BeTi11O20 (P-1)
functional: ML-r2SCAN+U
bulk modulus B: 192 GPa

manganese hafnium oxide MnHf₂O₆ (P4₂/mnm, no. 136)
functional: ML-r2SCAN
bulk modulus B: 230 GPa

aluminum tin oxide Al₂SnO₄ (Ama2, no. 40)
functional: ML-r2SCAN
bulk modulus B: 65 GPa

K2Sr3Si4Te4O24 (R-3)
functional: ML-r2SCAN+rVV10
bulk modulus B: 94 GPa

dysprosium mercury selenide Dy₄HgSe₂ (R3̄m, no. 166)
functional: ML-r2SCAN+rVV10
bulk modulus B: 69 GPa

Nd2RhGe3 (Pmm2)
functional: ML-r2SCAN+rVV10
bulk modulus B: 97 GPa

lithium platinum chromium oxide LiPtCrO₄ (P4₁22, no. 91)
functional: ML-r2SCAN+U
bulk modulus B: 140 GPa

lithium zirconium indium nitride LiZr₂InN₄ (P1̄, no. 2)
functional: ML-r2SCAN
bulk modulus B: 168 GPa

thallium niobium oxide Tl₂Nb₄O₁₁ (P2₁/m, no. 11)
functional: ML-r2SCAN
bulk modulus B: 51.8 GPa

BaAg₂Au₃ intermetallic (Cmcm, no. 63)
functional: ML-r2SCAN
bulk modulus B: 73 GPa

In3AgTe16Pt4 (C2/m)
functional: ML-r2SCAN+rVV10
bulk modulus B: 41.4 GPa

In₄As₃Se (I4̄2m, no. 121)
functional: ML-r2SCAN+rVV10
bulk modulus B: 52 GPa

samarium yttrium nitride Sm₅YN₄ (P2/c, no. 13)
functional: ML-r2SCAN
bulk modulus B: 94 GPa

Ba₆Hf₄Ge₃Pd₃Se₇O₃ (Pmm2, no. 25)
functional: ML-r2SCAN+rVV10
bulk modulus B: 72 GPa

MgTi2Ca (Cmcm)
functional: ML-PBEsol
bulk modulus B: 44.8 GPa

BaSr₁₆La₇Al₂₈Fe₄ (P6̄m2, no. 187)
functional: ML-r2SCAN
bulk modulus B: 43.0 GPa

manganese tantalum sulfide Mn₂TaS₆ (Im3̄, no. 204)
functional: ML-r2SCAN+rVV10
bulk modulus B: 46.7 GPa

Mn₃₂Co₃₁ intermetallic (Im3̄m, no. 229)
functional: ML-r2SCAN
bulk modulus B: 174 GPa

Co6Ag3Sn2GeAs3 (P3m1)
functional: ML-PBEsol
bulk modulus B: 133 GPa

Y₂MnSbO₇ (Imma, no. 74)
functional: ML-r2SCAN+U
bulk modulus B: 180 GPa

potassium titanium oxide K₂TiO₃ (Cmc2₁, no. 36)
functional: ML-r2SCAN
bulk modulus B: 46.5 GPa

La₂Tl intermetallic (Pnma, no. 62)
functional: ML-r2SCAN
bulk modulus B: 39.8 GPa

Ta₂W₂Ru intermetallic (I4/mmm, no. 139)
functional: ML-r2SCAN
bulk modulus B: 277 GPa

ThZr5Ni2 (P21/m)
functional: ML-r2SCAN
bulk modulus B: 95 GPa

strontium gallium tin carbide Sr₄GaSn₃C₁₂ (R3m, no. 160)
functional: ML-r2SCAN+rVV10
bulk modulus B: 79 GPa

Zr₃TaV₈ intermetallic (R3m, no. 160)
functional: ML-r2SCAN
bulk modulus B: 139 GPa

calcium yttrium aluminum oxide CaYAlO₄ (Cmcm, no. 63)
functional: ML-r2SCAN
bulk modulus B: 169 GPa

Ba₁₀La₃Al₄Si₉As₂₇ (Pnma, no. 62)
functional: ML-r2SCAN+rVV10
bulk modulus B: 53 GPa

copper gallium oxide CuGa₃O₆ (C2/m, no. 12)
functional: ML-r2SCAN
bulk modulus B: 155 GPa

CsRbGdAlO₄ (P2/m, no. 10)
functional: ML-r2SCAN+rVV10
bulk modulus B: 76 GPa

PbGe₁₂Si₁₁O₄₆(O₂) (P1, no. 1)
functional: ML-r2SCAN+U
bulk modulus B: 36.5 GPa

silver manganese sulfide AgMn₂S₄ (Fd3̄m, no. 227)
functional: ML-r2SCAN
bulk modulus B: 80 GPa